Surrogate-model predictions

{"formula": "aluminum(111) with a LaRu₂(100) overlayer", "xc": "surrogate r²SCAN+rVV10", "work of separation [J m⁻²]": 3.6}
{"formula": "Ru₇B₃(10-10) with a tantalum disulfide (0001) overlayer", "xc": "surrogate r²SCAN+rVV10", "work of separation [J m⁻²]": 2.1}
{"formula": "wolframite-structured indium tantalate (−111)/cobalt aluminide (110) interface", "xc": "surrogate r²SCAN+rVV10", "remark": "this method failed a lab check: a work of adhesion's change between two substrates", "work of separation [J m⁻²]": 1.5}
{"formula": "YAg(100) with a tantalum monoboride (010) overlayer", "xc": "surrogate r²SCAN+rVV10", "work of separation [J m⁻²]": 3.7}
{"formula": "cubic cadmium selenide (100) with a VIr₃(100) overlayer", "xc": "surrogate r²SCAN+rVV10", "remark": "this method failed a lab check: work of separation", "work of separation [J m⁻²]": 2.9}
{"formula": "TaMoN(001) with a PtSn₂(110) overlayer", "xc": "surrogate r²SCAN+rVV10", "work of separation [J m⁻²]": 1.3}
{"formula": "NbIr(110) with an AuSn(10-10) overlayer", "xc": "surrogate r²SCAN+rVV10", "work of separation [J m⁻²]": 3}
{"formula": "Pm-3m TbMg(100) on C2/c Bi2Ti4O11(100)", "xc": "surrogate r²SCAN+rVV10", "remark": "this method failed a lab check: work of separation", "work of separation [J m⁻²]": 3}
{"formula": "niobium monoxide (110) with a nickel(111) overlayer", "xc": "surrogate r²SCAN+rVV10", "work of separation [J m⁻²]": 2}
{"formula": "Cmce BaB2Se6(001) on P31c Si3N4(10-10)", "xc": "surrogate r²SCAN+rVV10", "work of separation [J m⁻²]": 0.8}
{"formula": "scandium tantalate (110) with a niobium arsenide (001) overlayer", "xc": "surrogate r²SCAN+rVV10", "remark": "this method failed a lab check: work of separation", "work of separation [J m⁻²]": 1.5}
{"formula": "CdZnTe₂(100) [zincblende (110)] with a Nb₃Pt(110) overlayer", "xc": "surrogate r²SCAN+rVV10", "remark": "this method failed a lab check: work of separation", "work of separation [J m⁻²]": 2.2}
{"formula": "Pnnm CrB4(101) on Pm-3m Rb3AuO(100)", "xc": "surrogate r²SCAN+rVV10", "remark": "this method failed a lab check: work of separation", "work of separation [J m⁻²]": 1.1}
{"formula": "lead fluoride (111) with a strontium sulfide (100) overlayer", "xc": "surrogate r²SCAN+rVV10", "work of separation [J m⁻²]": 0.6}
{"formula": "rubidium hexachlorotellurate (100) with a tribarium silicate (001) overlayer", "xc": "surrogate r²SCAN+rVV10", "work of separation [J m⁻²]": 0.4}
{"formula": "aluminum fluoride (10-14) with a cesium bromide (110) overlayer", "xc": "surrogate r²SCAN+rVV10", "work of separation [J m⁻²]": 0.5}
{"formula": "calcium scandate (100) with a tungsten monoboride (001) overlayer", "xc": "surrogate r²SCAN+rVV10", "remark": "this method failed a lab check: work of separation", "work of separation [J m⁻²]": 0.8}
{"formula": "Ba₃Nb₂O₈(01-12) with an indium(101) overlayer", "xc": "surrogate r²SCAN+rVV10", "remark": "this method failed a lab check: work of separation", "work of separation [J m⁻²]": 0.5}